Surrogate-model predictions

crystal; theory; work of separation [J/m2]
MgAs4(100) [P4_12_12] on top of copper zinc germanium selenide (001) [I-42m]; estimated r2SCAN+rVV10; 0.72